Estimates for ideal, clean interfaces

surrogate r2SCAN+rVV10 predicts that a film of Ca (001) on HfSi (111) (FeB structure) (remark: this method has passed no lab check, and failed one on pairs that react) has an interface separation energy of 1.74 J/m^2.
surrogate r2SCAN+rVV10 predicts that a film of Be (0001) on B-terminated W₂B (001) (CuAl2 structure) (remark: this method has passed no lab check, and failed one on pairs that react) has an interface separation energy of 3.51 J/m^2.